Machine-learning estimates for materials that may not exist (not first-principles results)

With ML-r2SCAN+rVV10, we obtain for BaB3O3(OH)5·H2O [P-1] a hole mass of 14.4 m_e. With ML-r2SCAN+rVV10, we obtain for Li5AgAs2 [#194] a hole mass of 0.52 m_e. With ML-DFT-r2SCAN, we obtain for BaSrSnO3 [C2/m] a hole mass of 0.85 m_e. Calculations on P2Te3O11 [P-1] with ML-r2SCAN+rVV10 yield a hole mass of 2.82 m_e. With ML-DFT-r2SCAN, we obtain for InGe3N5 [#19] a hole mass of 3.4 m_e. With ML-DFT-r2SCAN, we obtain for Gd2MoTe4O14 [#2] a hole mass of 4.4 m_e. Calculations on MgMn2WO6 [#14] with ML-r2SCAN+U yield a hole mass of 6.9 m_e. With ML-DFT-r2SCAN, we obtain for SiF4 [#34] a hole mass of 13.4 m_e. With ML-r2SCAN+rVV10, we obtain for CoP10H6Ir [#7] a hole mass of 1.29 m_e. Calculations on Mo(AlO3)2 [#12] with ML-r2SCAN+rVV10 yield a hole mass of 1.96 m_e. With ML-DFT-r2SCAN, we obtain for AgAc(CN2)2 [#11] a hole mass of 1.49 m_e. With ML-DFT-r2SCAN, we obtain for Ba6SrCuSn8O24 [#8] a hole mass of 6.7 m_e.